Estimates for ideal, clean interfaces

surrogate r²SCAN+rVV10 gives cerium(111) deposited on magnesium gallate (001) (remark: this method failed a lab check: a work of adhesion's change between two substrates) an ideal work of separation (W_sep) of 1.6 J/m².
surrogate r²SCAN+rVV10 gives a ZrW2(110)/neodymium aluminate (11-20) junction (remark: this method failed a lab check: work of separation) a separation work of 2.6 J/m².
surrogate r²SCAN+rVV10 predicts that Al(001) on Mg-ended MgB2(0001) (aluminium diboride structure) (remark: this method has passed no lab check, and failed one on pairs that react) has an ideal work of separation (W_sep) of 2 J/m².
surrogate r²SCAN+rVV10 predicts that a bismuth iridate (110)/Sr2SnS4(010) junction (remark: this method failed a lab check: work of separation) has a separation work of 1.3 J/m².
surrogate r²SCAN+rVV10 predicts that a Co2MnGa(100)/copper tantalum selenide (100) junction (remark: this method failed a lab check: work of separation) has a separation work of 1.7 J/m².
surrogate r²SCAN+rVV10 predicts that a TbHg(100)/platinum monogermanide (001) junction has a separation work of 3.2 J/m².
surrogate r²SCAN+rVV10 predicts that P63/mmc AuSn(0001) on Pm-3m HoHg(100) has a separation work of 3.2 J/m².
surrogate r²SCAN+rVV10 predicts that Ia-3 Lu2O3(100) on I4/mmm OsAl2(001) has a separation work of 1.5 J/m².
surrogate r²SCAN+rVV10 predicts that a CaZn2P2(0001)/tin disulfide (0001) junction has a separation work of 0.3 J/m².
surrogate r²SCAN+rVV10 gives Fd-3m Si(100) on Fm-3m TmN(100) a separation work of 1.6 J/m².
surrogate r²SCAN+rVV10 predicts that a c-BN(110)/cadmium diphosphide (110) junction has a separation work of 0.5 J/m².
surrogate r²SCAN+rVV10 predicts that an YPd3(100)/trinickel phosphide (110) junction has a separation work of 2.9 J/m².
surrogate r²SCAN+rVV10 gives a SrSn(010)/yttrium monosilicide (111) junction a separation work of 1.1 J/m².
surrogate r²SCAN+rVV10 predicts that an osmium(0001)/barium hexafluorostannate (11-20) junction (remark: this method failed a lab check: work of separation) has a separation work of 0.6 J/m².
surrogate r²SCAN+rVV10 predicts that Cmcm La3TaO7(110) on C2/c GdNbO4(22-1) has a separation work of 1.7 J/m².
surrogate r²SCAN+rVV10 gives a cubic zinc sulfide (111)B/bismuth dioxide (111) junction a separation work of 1 J/m².
surrogate r²SCAN+rVV10 gives a pentatitanium trisilicide (10-10)/titanium(0001) junction a separation work of 4.4 J/m².
surrogate r²SCAN+rVV10 predicts that a zinc telluride (111)A/c-BN(111)A junction has a separation work of 1.3 J/m².
surrogate r²SCAN+rVV10 gives a barium zincate (01-12)/tetragonal barium titanate (110) junction a separation work of 1.8 J/m².
surrogate r²SCAN+rVV10 gives an aluminum diboride (10-11)/Sr2PdO3(001) junction (remark: this method failed a lab check: work of separation) a separation work of 1.8 J/m².
surrogate r²SCAN+rVV10 gives a strontium telluride (100)/gallium borate (10-11) junction a separation work of 1.1 J/m².
surrogate r²SCAN+rVV10 predicts that a niobium phosphide (001)/silicon(100) junction (remark: this method failed a lab check: work of separation) has a separation work of 3 J/m².
surrogate r²SCAN+rVV10 gives Fm-3m Cu(100) on Pnma Ir2Si(100) a separation work of 3.7 J/m².
surrogate r²SCAN+rVV10 gives a lithium hexafluorozirconate (20-21)/platinum(II) sulfide (101) junction a separation work of 0.2 J/m².